Surrogate-model predictions

| Formula | Functional | Remark | Work of separation [J/m²] |
|---|---|---|---|
| Ba2ZnN2(101)/CaMg2Sb2(0001) junction | ML-predicted r2SCAN+rVV10 | - | 1.04 |
| Pbcn W2C(111) on I4/m Nb5Se4(110) | ML-predicted r2SCAN+rVV10 | - | 2.59 |
| Sc(0001) on molybdenum disilicide-structured MoSi2(101) | ML-predicted r2SCAN+rVV10 | this method has passed no lab check, and failed one on pairs that react | 3.99 |
| Tc(0001)/LiTl(111) junction | ML-predicted r2SCAN+rVV10 | - | 2.42 |
| tetragonal MoO2(100)/Bi3Se4(0001) junction | ML-predicted r2SCAN+rVV10 | - | 0.26 |
| MoGe2(101)/Pd7Se4(100) junction | ML-predicted r2SCAN+rVV10 | - | 2.65 |
| ScB12(100)/TiB2(0001) junction | ML-predicted r2SCAN+rVV10 | - | 5.82 |
| P63/mmc C(0001) on P21/c As2S3(010) | ML-predicted r2SCAN+rVV10 | this method failed a lab check: work of separation | 0.23 |
| Hf2Si(211)/Ti(10-11) junction | ML-predicted r2SCAN+rVV10 | - | 4.11 |
| CdCl2(0001)/Na4OI2(001) junction | ML-predicted r2SCAN+rVV10 | - | 0.17 |
| Zr(0001) on antifluorite-structured Li2O(111) | ML-predicted r2SCAN+rVV10 | this method failed a lab check: a work of adhesion's change between two substrates | 0.89 |
| NbAs(001)/In2Ge2O7(010) junction | ML-predicted r2SCAN+rVV10 | this method failed a lab check: work of separation | 2.94 |
| Pm-3m Ba3SnO(111) on I4/mcm Ta2Ni(211) | ML-predicted r2SCAN+rVV10 | - | 2.34 |
| Pm-3m Pd3Sn(100) on Pm-3m YZn(100) | ML-predicted r2SCAN+rVV10 | - | 3.96 |
| AlGaN2(110) [wurtzite (10-10)]/BaCO3(001) junction | ML-predicted r2SCAN+rVV10 | - | 1.3 |
| Mg(10-10)/Pt2Te3(0001) junction | ML-predicted r2SCAN+rVV10 | - | 0.83 |
| Pm-3m TbZn(110) on Cmcm FeAl6(100) | ML-predicted r2SCAN+rVV10 | - | 2.35 |
| RuAl2(001)/Ca2Si(001) junction | ML-predicted r2SCAN+rVV10 | - | 1.81 |
| rhombohedral InSe(0001)/Na2Se(111) junction | ML-predicted r2SCAN+rVV10 | - | 0.2 |
| SrTl(110)/MgTe2(110) junction | ML-predicted r2SCAN+rVV10 | this method failed a lab check: work of separation | 1.64 |
| CoB(110)/Fe3O4(100) junction | ML-predicted r2SCAN+rVV10 | - | 2.51 |
| Ir3Si(101)/RhF3(01-12) junction | ML-predicted r2SCAN+rVV10 | this method failed a lab check: work of separation | 1.6 |
| R-3m RbLaS2(10-14) on R-3m RbSmSe2(10-14) | ML-predicted r2SCAN+rVV10 | - | 0.91 |
| CuZn(110) on ZrO2(210) (polar orthorhombic hafnia structure) | ML-predicted r2SCAN+rVV10 | this method failed a lab check: a work of adhesion's change between two substrates | 0.99 |